Every entry in this file is a machine-learned estimate of what the listed functional would return, not a calculated or measured result. Some random noise has been added.

The ML-HSE06 data give the pair binding energy (energy of the isolated neutral defects minus that of the neutral pair) for CaF2 (Fm-3m) containing Cd substituting for Ca and substitutional P on the Ca site as nearest neighbours as 1.0 eV.
The ML-r2SCAN prediction for the solute segregation energy (energy with the dopant at its preferred interface site less that with it in the semiconductor) of one Ga atom in place of a host Si atom at the boundary between Si(001) and a film of YH2 (remark: an idealized interface) is -0.9 eV.
In ML-r2SCAN+rVV10, the relaxed work of separation (cost per unit area of detaching the film, with the impurity on the more favourable face) associated with Au(001) deposited over 3.8 H atoms per square nanometre on CrB-type VB(111) (remark: this method has passed no lab check, and failed one on pairs that react) is about 2.4 J/m2.
The ML-r2SCAN value of the relaxed separation work for the Sn(100)/Ti-ended 312 MAX-type Ti3SiC2(0001) interface with an amount of O equivalent to 1.20 ML (remark: not checked against measurements) is about 0.4 J/m².
Property: segregation energy; system: an interstitial W atom at the interface that Ge(001) forms with NiSb (remark: an idealized interface); ML-r2SCAN value: about -3.2 eV.
In the case of a pair of adjacent defects in In0.5Ga0.5As, with In and Ga in alternate (001) planes (the real alloy is mostly random) comprising one Ni atom in place of a host In atom and the Ga vacancy (remark: all defects neutral), the defect-defect binding energy from ML-HSE06 is -0.1 eV.
